ML estimates for known or invented materials (not first-principles results).

When Sr2Ru2O7 (Fd-3m) is calculated with ML-r2SCAN, the predicted band-gap energy is 0.20 eV.

When the indium gold oxide In2Au2O7 (P1, no. 1) is calculated with ML-r2SCAN, the predicted band-gap energy is 1.04 eV.

We ran ML-r2SCAN on Mg2Ga4SnGe2Ru9 (C2/m, no. 12) and found that its predicted band-gap energy is 0.00 eV.

When Zr2VAuN (P4/mmm) is calculated with ML-r2SCAN, the predicted band-gap energy is 0.00 eV.